intermetallic GdNi3Fe2 in I4/mmm / ML-r2SCAN / E_form: -0.17 eV per atom
double-layer NaTi2O4(OH) / ML-r²SCAN+rVV10 (remark: this method failed a lab check) / work of adhesion (W_ad): 0.502 J m-2
SrLaAgS3 in Cmcm / ML-r²SCAN and r²SCAN+rVV10 / ε_inf: 5.75
Y2SeF4 in R-3m / ML-r2SCAN / m_e*: 1.32 m₀
amorphous 75.8HfO2·14.9Ta2O5·9.3B2O3 / ML-r2SCAN (remark: a learned potential made the glass) / static dielectric constant: 16.6
KYTe2 in P-3m1 / ML-r²SCAN+rVV10 / static ε_r: 11.6
aluminum nitride (AlN) in F-43m, N-on-Al antisite (N_{Al}) / ML-HSE06 (remark: further charges may be stable) / (+1/0) defect level above the top of the valence band: 2.43 eV
AuIn2(111)–ZrS3 monolayer interface / ML-r²SCAN+rVV10 / rigid work of separation: 0.45 J m-2